MgTe0.6875S0.3125/Hg0.375Zn0.0625Mg0.5625Se heterojunction, pseudomorphic on Hg0.625Cd0.375S(001) by ML-HSE06 + SOC (remark: this method failed a lab check) => ΔEv (MgS0.3125Te0.6875 relative to Hg0.375Zn0.0625Mg0.5625Se) 0.5 eV
NaLuZn2 (Fm-3m), (111) surface by ML-GGA-PBEsol => work function Φ 2.9 eV
Hf2Ti7AlB5Se4 (P3m1) by ML-r²SCAN => estimated energy band gap 0.0 eV
Cr3Nb/ZrO2 interface, interfacial oxygen 7 nm⁻² by ML-r²SCAN (remark: a learned potential made the glass) => unrelaxed interfacial separation energy per unit area 3.0 J/m^2
ScNbNi4Mn2 (P4/mmm) by ML-r²SCAN => estimated energy band gap 0.0 eV
(001)-oriented Sr3Pt2Ge2 surface (Immm) by ML-r²SCAN => surface energy per unit area 0.5 J/m^2
Fe33K39Ni28 metallic glass by ML-r²SCAN (remark: a learned potential made the glass) => dens. 4.0 g/cm^3
NaCaSiO3(OH) (P21), (110) slab by ML-r²SCAN => ionisation energy 5.4 eV
ScGeVO6 (P42nm) by ML-r²SCAN (remark: without LO-TO splitting) => highest-frequency Γ mode without LO–TO splitting 814 cm⁻¹
LaAgPAu (P21/c) by ML-r²SCAN => shear modulus μ 35 GPa
CdSiAsP (Cc), Li on the Cd site by ML-HSE (remark: further charges may be stable) => acceptor ionization energy (0/−) 0.0 eV
a-Sn0.45Zn0.28Ge0.27O1.72 by ML-r2SCAN+rVV10 (remark: a learned potential made the glass) => modulus of elasticity in tension 103 GPa
Zn2InN (Pmm2) by ML-r²SCAN => formation energy from the elements 0.0 eV per atom
Y3FeSbS7 (P63), at 300 K by ML-r²SCAN => lattice thermal conductivity κ_pure of isotopically pure material 0.9 W/mK
crystalline Nb3Mo on amorphous Al2O3 by ML-r²SCAN (remark: a learned potential made the glass; this method failed a lab check) => effective workfunction Φ_eff 4.0 eV
Fm-3m LaTe(100) on P63/mmc N(0001) by ML-r2SCAN+rVV10 (remark: this method failed a lab check) => W_sep 0.3 J/m^2
ordered Mg0.125Zn0.875S (C2/m) by ML-r²SCAN => formation energy from the elements -1.0 eV per atom
β-Al0.25Ga1.75O3/β-Al0.5In0.5GaO3 on β-In0.5Ga1.5O3(001) by an ML model of a dielectric-dependent hybrid + SOC (remark: this method failed a lab check) => ΔEv (β-Al0.25Ga1.75O3 relative to β-Al0.5In0.5GaO3) -0.1 eV
CuAu (101)/layered boron nitride-type BN (0001) by ML-r2SCAN+rVV10 with HSE06 band edges => n-SBH 3.5 eV
MoSi2 (110)/1L TiS3 contact by ML-r2SCAN+rVV10 with HSE06 band edges (remark: this method failed a lab check) => n-SBH 0.2 eV
NiP2TeO8 (P2/m) by ML-HSE => estimated energy band gap 4.4 eV
Ba3HfO5 (P4/nmm), N on the O site by ML-r2SCAN with HSE06 band edges (remark: further charges may be stable) => acceptor ionization energy (0/−) 1.6 eV
BaLaAuSeS2 (Cmcm), Y on the Ba site, in the growth that favours it most by ML-r2SCAN+rVV10 with HSE06 band edges (remark: further charges may be stable) => formation energy with the Fermi level at midgap 1.6 eV
Ga3Ge4SeS4 (P63/mmc) by ML-optB86b-vdW => formation energy from the elements -0.4 eV per atom
Ca2PdPtCr2O10 (P2/c), neutral O vacancy, O-rich by ML-r²SCAN => formation energy 1.7 eV
amorphous In53Zn36Zr11 oxide by ML-r2SCAN+rVV10 (remark: a learned potential made the glass) => modulus of elasticity in tension 106 GPa
RaW3Se10 (P21/c) by ML-r2SCANh => static k value 13
Hg3In3Si2PSe3 (Cm), carriers: electrons by ML-HSE06 with spin-orbit coupling where it matters, over all directions => effective mass of electrons 0.12 m0
a-As10S51Si13Te26 by ML-r2SCAN+D3 (remark: a learned potential made the glass) => form. energy -0.2 eV per atom
CdZn7Se8 (Cm), (100) surface by ML-BEEF-vdW, on RPBE's structures => E_ads of CH3 (BEEF-vdW) 1.8 eV
c-BN (110)–NbN interface by ML-r2SCAN with HSE06 band edges (remark: this method failed a lab check) => n-SBH 3.3 eV
largely disordered CuNb/HfO2 interface by ML-r²SCAN (remark: a learned potential made the glass) => unrelaxed interfacial separation energy per unit area 2.9 J/m^2